Output of a DFT surrogate for possibly hypothetical materials:

We ran ML-r2SCAN on BaRh₄Au₄ (#139) and found that its colour CIELAB (L*) is 80.9.
When YLa(AsO₄)₂ (#119) (300 K) is calculated with ML-r2SCAN, the frequency below which heat is carried (50%) is 65.3 cm-1.